Estimated by a model fitted to DFT

[surrogate HSE06] diamond, K at an interstitial site as a nearest neighbour of interstitial H: neutral-state association energy = 3.41 eV
[estimated HSE06] monoclinic ZrO2 in P21/c, Sb replacing a Zr atom beside P at an O site: complex binding energy for total charge +4 = 0.29 eV
[surrogate HSE06] 2H-MoS2, Mg on Mo's site next to Si on Mo's site (remark: shallow levels aren't counted): transition level below conduction band (-2/-3) = 0.22 eV
[surrogate r2SCAN] SnO, interstitial Mn, q = +3, tetragonal: long-range migration barrier = 0.77 eV
[estimated r2SCAN] SiC in F-43m, Sc interstitial, q = +3, 3C: migration energy = 2.87 eV
[surrogate HSE06] zinc-blende GaAs, Cl on As's site next to Ta on Ga's site (remark: shallow levels aren't counted): ε(+2/+1) referenced to the valence band edge = 0.88 eV
[ML-estimated HSE06] cubic Y2O3 in Ia-3, Mg_Y-Y_O complex: binding energy (positive if they attract) (Mg_Y(-1) + Y_O(0) → Mg_Y–Y_O(-1)) = 1.26 eV
[ML-estimated HSE06] β-Si3N4 in P63/m, nearest-neighbor pair of a vacant Si site and Be replacing a Si atom (remark: shallow levels aren't counted): charge transition level (-5/-6) below the conduction band minimum = 1.51 eV
[ML-estimated HSE06] β-Ga2O3, Mo-on-Ga substitution adjacent to the Mg_Ga substitutional defect (remark: shallow levels aren't counted): transition level above valence band (0/-1) = 3.6 eV
[estimated HSE06] wurtzite AlN, complex of one S atom in place of a host N atom and the Nb_Al substitutional defect at nearest-neighbour separation (remark: shallow levels aren't counted): distance of the +3/+2 level below the conduction band = 3.44 eV
[estimated HSE06] monoclinic HfO2, Hf on O's site next to Se on O's site (remark: shallow levels aren't counted): ε(+8/+6) − E_V = 0.84 eV
[surrogate r2SCAN] rutile SnO2, +2 state of C_int: diffusion barrier = 1.32 eV
[ML-estimated r2SCAN] rock-salt TiN, F on the Ti site paired with a Ti vacancy: activation energy for migration = 3.39 eV
[ML-HSE06] Si2N2O in Cmc21, K on Si's site next to P on Si's site: E_B (neutral) = 5.56 eV
[ML-estimated HSE06] 2H-WS2 in P63/mmc, first-neighbour pair formed by one Ga atom in place of a host S atom and substitutional Sn on the W site (remark: shallow levels aren't counted): thermodynamic charge transition level (-1/-2) from the valence band = 1.38 eV
[ML-estimated HSE06] zinc-blende ZnSe, S_int in charge state +1: activation energy for migration = 0.77 eV
[ML-estimated HSE06] hexagonal La2O3, W_La-Zn_La complex (remark: shallow levels aren't counted): transition level above valence band (0/-1) = 4.38 eV
[estimated HSE06] 2H-WSe2, complex of a K interstitial and an O interstitial: association energy for K_i(+1) + O_i(-2) → K_i–O_i(-1) = 1.02 eV
[surrogate HSE06] theta-Al2O3, In on the Al site beside a C atom occupying an Al site: binding energy (positive if they attract) (Fermi level at mid-gap) = 0.23 eV
[ML-HSE06 hybrid DFT] diamond cubic Si in Fd-3m, In on Si's site next to interstitial vanadium (V, which isn't a vacancy): binding energy (positive if they attract) (Fermi level at the conduction band's bottom) = 0.53 eV
[ML-HSE06] wurtzite GaN, interstitial Be next to interstitial Ga: binding energy associated with Be_i(+2) + Ga_i(+1) → Be_i–Ga_i(+3) = -0.6 eV
[estimated HSE06] fluorite CaF2, In_Ca-Na_Ca complex: energy released by the reaction In_Ca(+1) + Na_Ca(-1) → In_Ca–Na_Ca(0) = 0.53 eV
[surrogate HSE06] HfZrO4 in Pc, La_Zr-Zn_Zr pair, an ordered alloy: binding energy for E_F pinned at mid-gap = -0.03 eV
[ML-HSE06] germanium, Co interstitial in the first coordination shell of As on the Ge sublattice: binding energy in the neutral charge state = -0.08 eV
[ML-r2SCAN] zinc-blende CdTe, interstitial Si with charge +2: migration barrier = 0.67 eV
[ML-HSE06] wurtzite BeO in P63mc, In on Be's site next to Re on Be's site (remark: shallow levels aren't counted): thermodynamic charge transition level (-1/-2) from the valence band = 7.88 eV
[ML-HSE06] wurtzite ZnO, single Cl interstitial in the first coordination shell of one Ge atom in place of a host Zn atom: fixed-charge binding energy (q = +3) = -1.07 eV
[ML-estimated HSE06] zinc-blende BN, interstitial Ni as a nearest neighbour of an interstitial Ni atom: energy released by the reaction Ni_i(0) + Ni_i(0) → Ni_i–Ni_i(0) = 1.03 eV
[ML-predicted HSE06] rutile GeO2, S on the O site next to a H atom at an interstitial site (remark: shallow levels aren't counted): transition level below conduction band (+5/+3) = 3.49 eV
[ML-HSE06] rutile (TiO2), nearest-neighbor pair of an extra, interstitial chlorine atom and tungsten on the titanium site (remark: shallow levels aren't counted): ε(+2/+1) referenced to the valence band edge = 2.49 eV
[surrogate hybrid DFT (HSE06)] magnesium oxide, missing magnesium atom complexed with an interstitial vanadium atom: binding energy (positive = bound) for neutral defects = 10.93 eV
[ML-HSE06] zinc-blende InP, Sr_In-Be_i complex: binding energy (positive if they attract) (Sr_In(-1) + Be_i(+2) → Sr_In–Be_i(+1)) = 1.05 eV